Rough figures, taken from calculations and perturbed at random

At the approximate HSE06 level, the (Si_i–P_Si) defect complex in diamond cubic Si (Fd-3m, cubic) (remark: P_Si–Si_i(0) has rearranged away from the named sites; P_Si–Si_i(-1) has rearranged away from the named sites) shows a transition level above valence band (0/-1) of 0.76 eV.

At the approximate HSE06 level, Ga on As's site next to Si on As's site in zinc-blende GaAs (F-43m) shows a transition level above valence band (0/-1) of 0.73 eV.

At the approximate HSE06 level, the (Be_B–Be_B) defect complex in c-BN (remark: a level of Be_B–Be_B(0) may be missing) shows a transition level above valence band (0/-1) of 0.43 eV.

According to approximate HSE06, the (v_Zn–N_O) defect complex in B4 ZnO (remark: N_O–v_Zn(+3) can rearrange into a lower defect; N_O–v_Zn can rearrange into a lower defect) has a transition level above valence band (+3/+1) of 1.6 eV.

According to approximate HSE06, the (La_Hf–La_Hf) defect complex in HfO2 (Pca2_1, orthorhombic) has a transition level above valence band (0/-2) of 0.94 eV.

At the approximate HSE06 level, B on Al's site next to B on Al's site in wurtzite AlN (P63mc) shows a transition level above valence band (+1/0) of 1.82 eV.

According to approximate HSE06, the (Cu_i–Ca_Al) defect complex in alpha-Al2O3 (R-3c, rhombohedral) has a transition level above valence band (+2/+1) of 1.09 eV.

According to approximate HSE06, Ag on Zn's site next to a vacancy of S in zinc-blende ZnS (F-43m) has a transition level above valence band (+1/-1) of 1.34 eV.

According to approximate HSE06, the (Si_Ga–N_O) defect complex in beta-Ga2O3 has a transition level above valence band (+2/+1) of 1.1 eV.

At the approximate HSE06 level, the (Ti_Si–Cl_C) defect complex in 4H-SiC shows a transition level above valence band (0/-1) of 2.69 eV.

According to approximate HSE06, the (Ta_Zr–Al_Zr) defect complex in baddeleyite (ZrO2) has a transition level above valence band (0/-1) of 5.09 eV.

At the approximate HSE06 level, the point defect Sc_Ce in ceria (CeO2) (remark: the host may rearrange around Sc_Ce(+1)) shows a transition level above valence band (+1/-1) of 0.83 eV.